Crystal  Space group  System  Functional  Remark  Result
La₂TaGeO₇  P-1, triclinic  temperature: 300  ML-r2SCAN  -  directionally averaged lattice thermal conductivity κ_l at room temperature for a monoisotopic composition (Peierls–Boltzmann equation, r2SCAN) 2.53 W/(m·K)
Sr5Nb4O15  P-3m1  (0001) surface  ML-r2SCAN  -  IP 5.46 eV
amorphous Ge19In9Te72  -  -  ML-r2SCAN+rVV10  a learned potential made the glass  formation energy relative to the pure elements -0.01 eV per atom
ordered MgTe₀.₇₅Se₀.₂₅  I-42m, tetragonal  -  ML-r2SCAN+rVV10  -  shear modulus 13.9 GPa
InGeO₃  P-31m, trigonal  Cl incorporated on the O sublattice (Cl_O)  ML-DD-RSH-CAM  further charges may be stable  (1+/0) CTL above the VBM 3.88 eV
Ba3OsO7  P4/mbm  O vacancy  ML-DD-RSH-CAM  further charges may be stable  acceptor ionization energy (0/1-) 2.19 eV
crystalline Cr₃W on an a-HfSiO₄ substrate, with 7 interfacial O atoms per nm²  -  -  ML-r2SCAN  a learned potential made the glass  unrelaxed work of separation 1.18 J/m2
SbGaS₃  R3m, rhombohedral  missing S atom (v_S), at the allowed chemical potentials that minimize its formation energy  ML-r2SCAN+rVV10 with HSE06 band edges  further charges may be stable  defect formation energy at mid-gap 0.97 eV
melt-quenched amorphous Se₀.₇₉Sb₀.₂₁  -  -  ML-r2SCAN with HSE06's shift  a learned potential made the glass; this method failed a lab check  predicted optical band gap (Tauc) 1.22 eV
Ni₂TiO₅  P1, triclinic  -  ML-HSE06  -  predicted band gap 1.61 eV
AlAs₁₋ₓSbₓ (x = 0.3125)/Al₀.₇₅Ga₀.₂₅As₀.₉₃₇₅P₀.₀₆₂₅ heterostructure on AlSb(001)  -  -  ML-HSE06+SOC  this method failed a lab check  valence band discontinuity ΔE_v (positive if higher in AlAs₀.₆₈₇₅Sb₀.₃₁₂₅) 0.06 eV
Y₂Pt₃IrIn₄  P-4m2, tetragonal  -  ML-r2SCAN  -  Drude plasma energy ħΩ_p 4.17 eV
HfTaC₂  P4/mmm, tetragonal  (210) surface plane  ML-r2SCAN+rVV10  -  surface energy γ 2.65 J/m2
YS₂  Pnma, orthorhombic  P incorporated on the S sublattice (P_S), at the allowed chemical potentials that minimize its formation energy  ML-r2SCAN with HSE06 band edges  further charges may be stable  defect formation energy at mid-gap 1.53 eV
AgFeO2  I-42d  Ag migration by the interstitial mechanism, charge: 1, path: the easiest  ML-r2SCAN+rVV10 on a learned potential's paths  -  migration energy ΔE_m 0.02 eV
MgF₂(101)/MgPdF₆(01-12) junction  -  -  ML-r2SCAN+rVV10 with HSE06 band edges  -  valence band discontinuity ΔE_v (positive if higher in MgF₂) -0.15 eV
LuUO4  R-3m  -  ML-HSE06  -  high-frequency dielectric constant ε_∞ 4.97
CsHgGaTe₃  C2/c, monoclinic  -  ML-r2SCAN  -  optical dielectric constant calculated with r2SCAN 7.26
LiRu₃  Pm-3m, cubic  (110) surface plane  ML-r2SCAN  -  work function φ 3.90 eV
Ba₄SrLi  C2/c, monoclinic  -  ML-r2SCAN  -  formation energy from the elements 0.03 eV per atom
CrRh₇  Fm-3m, cubic  -  ML-r2SCAN  -  formation energy from the elements -0.09 eV per atom
Al0.4375Ga0.5625As/Al0.3125Ga0.6875P on GaAs(001)  -  -  ML-HSE06+SOC  this method failed a lab check  conduction band discontinuity ΔE_c (positive if higher in Al₀.₃₁₂₅Ga₀.₆₈₇₅P) -0.41 eV
melt-quenched amorphous Y₀.₅Ba₀.₂₇Si₀.₂₃O₁.₄₈  -  -  ML-r2SCAN  a learned potential made the glass  predicted electronic gap counting tail states 4.01 eV
melt-quenched amorphous Se₀.₄₉Te₀.₃₃Ga₀.₁Sb₀.₀₈  -  -  ML-r2SCAN+rVV10  a learned potential made the glass  Young modulus 20.2 GPa